Surrogate-model predictions for real and hypothetical materials

Task: estimate the ML-r²SCAN result for a-BSiAlYOx (B:Si:Al:Y = 37:36:16:11) (remark: a learned potential made the glass).
Answer: static dielectric constant 5.56